Estimates, from a fitted model

Columns: ML-estimated heat of formation [eV/atom]; ML-estimated thermal conductivity [W/(m K)]; ML-estimated Debye temperature Θ_D [kelvins]; ML-estimated volume per atom V₀ [Å³ per atom]
NiIn₃: -0.17 28.1 242 20.6
ScO: -3.18 36.9 666 11.30
BaSi₃Ge₂S₁₁: -0.93 1.18 272 24.0
Y₀.₉₆P₀.₀₄O₂: -3.44 5.1 496 13.22
Mg₂Al₅: -0.03 120 441 18.47
Y₆C₅: -0.52 4.98 363 17.58
VSi₄: -0.26 21.9 732 13.64
Li2Mo2SO10: -1.97 2.19 336 13.48
Te3Sn (Pm-3n): -0.15 6.6 149 32.1
Hg₅Ni₂: 0.00 31.5 152 18.57
Ti5Cu3: -0.08 20.9 393 15.17
Sc₆GaS₄: -1.71 6.0 409 18.83
KGeF₄ (#63): -2.75 1.49 266 15.65
Zr0.97Mo0.03Br3.1: -1.61 1.06 146 31.4
Sb2.3As1.7: -0.04 10.0 228 26.4
AgH (silver hydride): 0.19 3.47 233 11.25